## amorphous Zn66Ga31W3 oxide
ML-r²SCAN+rVV10 results
remark: a learned potential made the glass
Young's modulus E: 92 GPa

## amorphous SiO₂-Y₂O₃-CaO (molar ratio 52.7:19.8:27.5)
ML-r²SCAN+rVV10 results
remark: a learned potential made the glass
Young's modulus E: 86 GPa

## amorphous BaO-Al₂O₃-B₂O₃ (molar ratio 50.7:25.4:23.9)
ML-r²SCAN+rVV10 results
remark: a learned potential made the glass
Young's modulus E: 50.5 GPa

## amorphous Te₃₉Ge₃₁S₃₀
ML-r²SCAN+rVV10 results
remark: a learned potential made the glass
Young's modulus E: 20.3 GPa

## amorphous La₀.₅₄Ba₀.₃₁Lu₀.₁₅O₁.₀₅N₀.₂
ML-r²SCAN+rVV10 results
remark: a learned potential made the glass
Young's modulus E: 59 GPa

## amorphous N₄₁Si₅₉ (mass density 2.899 g cm⁻³)
ML-r²SCAN+rVV10 results
remark: a learned potential made the glass
Young's modulus E: 208 GPa

## amorphous Si₀.₅Al₀.₃₆Ba₀.₁₄O₀.₈₂N₀.₅₇
ML-r²SCAN+rVV10 results
remark: a learned potential made the glass
Young's modulus E: 121 GPa

## amorphous Co₇₃Mo₁₇Y₁₀
ML-r2SCAN results
remark: a learned potential made the glass; the modulus is about 15% above a fully relaxed glass's
Young's modulus E: 127 GPa

## amorphous Ge₆₆Te₂₆P₈
ML-r²SCAN+rVV10 results
remark: a learned potential made the glass
Young's modulus E: 49.1 GPa

## amorphous GeO₂-Al₂O₃-TiO₂ (molar ratio 47.1:17.6:35.3)
ML-r²SCAN+rVV10 results
remark: a learned potential made the glass
Young's modulus E: 92 GPa

## amorphous Sn9Si91
ML-r²SCAN+rVV10 results
remark: a learned potential made the glass
Young's modulus E: 95 GPa

## amorphous Bi₂O₃-In₂O₃ (31 mol% In₂O₃, balance Bi₂O₃)
ML-r²SCAN+rVV10 results
remark: a learned potential made the glass
Young's modulus E: 51.1 GPa

## amorphous SiO₂-MgO-La₂O₃ (molar ratio 51.6:38.5:9.9)
ML-r²SCAN+rVV10 results
remark: a learned potential made the glass
Young's modulus E: 89 GPa

## amorphous Si76Co19Pt5 oxide
ML-r²SCAN+rVV10 results
remark: a learned potential made the glass
Young's modulus E: 64 GPa

## amorphous Mg56Si44 oxide
ML-r²SCAN+rVV10 results
remark: a learned potential made the glass
Young's modulus E: 102 GPa

## amorphous Fe₇₃Co₁₃Nb₉B₅
ML-r2SCAN results
remark: a learned potential made the glass; the modulus is about 15% above a fully relaxed glass's
Young's modulus E: 149 GPa

## amorphous Ga₂O₃-Al₂O₃-ZnO (molar ratio 66.1:17.4:16.5)
ML-r²SCAN+rVV10 results
remark: a learned potential made the glass
Young's modulus E: 118 GPa

## amorphous Al₂O₃-La₂O₃-SiO₂ (molar ratio 50:19.5:30.5)
ML-r²SCAN+rVV10 results
remark: a learned potential made the glass
Young's modulus E: 102 GPa

## amorphous ZrO₂-SiO₂-TiO₂ (31 mol% SiO₂ and 24 mol% TiO₂, balance ZrO₂)
ML-r²SCAN+rVV10 results
remark: a learned potential made the glass
Young's modulus E: 104 GPa

## amorphous Mg₆₈Nb₃₂ (mass density 2.360 g cm⁻³)
ML-r²SCAN+rVV10 results
remark: a learned potential made the glass
Young's modulus E: 70 GPa

## amorphous B57Si43 oxynitride with 64% N
ML-r²SCAN+rVV10 results
remark: a learned potential made the glass
Young's modulus E: 127 GPa

## amorphous Ta₂O₅-SiO₂-SrO (molar ratio 35.1:54.1:10.8)
ML-r²SCAN+rVV10 results
remark: a learned potential made the glass
Young's modulus E: 74 GPa

## amorphous Ta70Ni15Hf15
ML-r2SCAN results
remark: a learned potential made the glass; the modulus is about 15% above a fully relaxed glass's
Young's modulus E: 126 GPa

## amorphous Se₆₄Ge₁₉Ga₁₀S₇
ML-r²SCAN+rVV10 results
remark: a learned potential made the glass
Young's modulus E: 17.2 GPa